Surrogate-model predictions

C1 Ca1 Hf1 O6 Sr1 in #216 by ML-HSE06 hybrid DFT -> high-frequency dielectric constant ε∞ 3.5